Surrogate-model predictions:

Within ML-r2SCAN with HSE06 band edges, the TiB/Si(001) metal-semiconductor junction, with interfacial Sc (remark: this method failed a lab check) is found to have a Schottky barrier Φn of 0.30 eV.

copper magnesium cobalt oxide (CuMgCoO4) in Imma (300 K) was studied in ML-r2SCAN+U, where its κ_lat without phonon-isotope scattering equals 41 W m⁻¹ K⁻¹.

Within ML-HSE06 + SOC, the In0.0625Al0.6875Ga0.25Sb/Cd0.875Mg0.125S0.25Se0.75 interface on a (110) CdSe0.6875Te0.3125 substrate (remark: this method failed a lab check) is found to have a valence band step from Cd0.875Mg0.125S0.25Se0.75 to In0.0625Al0.6875Ga0.25Sb of 1.39 eV.

Within ML-r2SCAN+rVV10, Zr10Al2Ga3Ni20Sb5 in P4/nmm is found to have a bulk modulus B0 of 149 GPa.

Within ML-DFT-r2SCAN, amorphous Si88Al9Mg3 oxide (remark: a learned potential made the glass) is found to have an estimated E_gap (incl. tail states) of 5.03 eV.

Within ML-DFT-r2SCAN, yttrium gadolinium oxide (YGdO3) in Pnma (remark: without LO-TO splitting) is found to have a highest phonon wavenumber at q = 0 (without LO–TO splitting) of 623 1/cm.

Within ML-r2SCAN+rVV10, fcc Pt(100) covered by cubic BaSe(100) (remark: this method failed a lab check) is found to have a work of interfacial separation of 1.83 J m⁻².

Within ML-DFT-r2SCAN, amorphous SiO2/HfO2 with an oxide layer of 50% La and 50% Ti (remark: a learned potential made the glass; this method failed a lab check; the HfO2 is largely crystalline) is found to have a threshold voltage shift ΔVth of -0.355 V.

Within ML-DFT-r2SCAN, amorphous SiHfOx (Si:Hf = 53:47) (remark: a learned potential made the glass) is found to have a static dielectric constant of 8.6.

Within ML-r2SCAN+rVV10, cubic Ge(100) covered by hexagonal PdTe(10-10) (remark: this method failed a lab check) is found to have a work of interfacial separation of 1.36 J m⁻².

cesium strontium indium oxide (CsSr2InO4) in P4/mmm was studied in ML-DFT-HSE06, where its estimated E_gap equals 3.12 eV.

amorphous yttrium zirconium oxynitride (Y0.93Zr0.07O0.952N0.389) was studied in ML-r2SCAN+rVV10 (remark: a learned potential made the glass), where its density equals 5.07 g/cc.

Within ML-DFT-r2SCAN, a Cd3Si gate electrode on amorphous HfSiO4 (remark: a learned potential made the glass; this method failed a lab check) is found to have a WF_eff of 4.11 eV.

Within ML-r2SCAN+rVV10 with HSE06 band edges, tetragonal Ta5Ge3(110) on cubic RbCaF3(110) (remark: this method failed a lab check) is found to have a Schottky barrier Φn of 1.91 eV.

the BaSnO3/Pb0.5Ba0.5TiO3 interface on a (001) SrTiO3 substrate was studied in an ML model of a dielectric-dependent hybrid + SOC (remark: this method failed a lab check), where its conduction band step from BaSnO3 to Ba0.5Pb0.5TiO3 equals 0.30 eV.

C40H24N6O8Zn2 in Pm was studied in ML-DFT-HSE06, where its estimated E_gap equals 3.01 eV.

Within ML-r2SCAN+rVV10, Tl2SBr2Cl4 in I4/m is found to have an electron effective mass of 0.64 mₑ.

SrY2O4 in Fd-3m (at 300 K) was studied in ML-DFT-r2SCAN, where its κ_lat without phonon-isotope scattering equals 13.3 W m⁻¹ K⁻¹.

Mn on As's site in CaMn2As2 in P-3m1 (in the growth that favours it most) was studied in ML-r2SCAN with HSE06 band edges (remark: further charges may be stable), where its formation energy for EF in the middle of the band gap equals 2.26 eV.

Within ML-r2SCAN+U and HSE06, TiGeO3 in R-3 is found to have an ε∞ of 5.08.

V_Te in ordered BaTe0.5Se2.5 in Pmmn was studied in ML-DFT-HSE06 (remark: further charges may be stable), where its acceptor ionization energy (0/−1) equals 0.76 eV.

Within ML-DFT-r2SCAN, the (10-10) surface of HfReSi in P-62m is found to have an electron work function of 4.16 eV.

A neutral O vacancy in Ge2TaO6 in P42/mnm (O-rich) was studied in ML-DFT-r2SCAN, where its formation energy equals 4.00 eV.

Within ML-DFT-HSE06, Li4TiS4 in I-42m is found to have an estimated E_gap of 3.56 eV.

the β-In0.5Al0.5GaO3/β-Ga2O3 interface on a (−201) β-Ga2O3 substrate was studied in an ML model of a dielectric-dependent hybrid + SOC (remark: this method failed a lab check), where its valence band step from β-Ga2O3 to β-Al0.5In0.5GaO3 equals 0.40 eV.

amorphous Ta0.47Na0.33Ga0.11Ba0.09Ox was studied in ML-r2SCAN with HSE06's shift (remark: a learned potential made the glass; this method failed a lab check), where its estimated Tauc-plot optical bandgap equals 4.95 eV.

Within ML-HSE06 on a learned potential's paths, migration of the O vacancy in CZr3O8 in P1 (ion charge: -2, path: the easiest) is found to have an activation energy for migration of 0.62 eV.

barium gallium oxide (BaGa4O7) in C2/m was studied in ML-DFT-r2SCAN, where its ε∞ equals 3.35.

Within ML-DFT-HSE06, In4As2Se3 in P3m1 is found to have an ε∞ of 7.96.

amorphous silicon lanthanum magnesium oxynitride (Si0.78La0.15Mg0.07O1.046N0.539) was studied in ML-DFT-r2SCAN (remark: a learned potential made the glass), where its estimated E_gap (incl. tail states) equals 3.34 eV.

Within ML-DFT-r2SCAN, the (100) surface of Sc3TiO6 in P21/m (from the bulk band edges) is found to have an ionization potential (IP) of 3.35 eV.

NbMo2Cr in F-43m was studied in ML-DFT-r2SCAN, where its estimated E_gap equals 0.00 eV.